Machine-learning estimates, not calculations

ML-predicted r2SCAN+rVV10 run on YPo (100) on an AgYTe2 (001) substrate (remark: this method failed a lab check: work of separation) finished: work of interfacial separation = 0.44 J m⁻²
ML-predicted r2SCAN+rVV10 run on NiSi (001) on a LaAsTe (001) substrate (remark: this method failed a lab check: work of separation) finished: work of interfacial separation = 1.35 J m⁻²
ML-predicted r2SCAN+rVV10 run on FeAl3Si2 (001) on a Ni3Sn4 (001) substrate finished: work of interfacial separation = 2.37 J m⁻²
ML-predicted r2SCAN+rVV10 run on Cr (110) on a PdHg (111) substrate finished: work of interfacial separation = 3.31 J m⁻²
ML-predicted r2SCAN+rVV10 run on Ir (110) on a Hf2Ge (112) substrate finished: work of interfacial separation = 5.55 J m⁻²
ML-predicted r2SCAN+rVV10 run on NbRh3 (111) on a Tl (0001) substrate finished: work of interfacial separation = 2.38 J m⁻²
ML-predicted r2SCAN+rVV10 run on PdAs2 (100) on a SnF3 (100) substrate (remark: this method failed a lab check: work of separation) finished: work of interfacial separation = 0.46 J m⁻²
ML-predicted r2SCAN+rVV10 run on Pd5B2 (100) on a Fe3Si (110) substrate finished: work of interfacial separation = 3.45 J m⁻²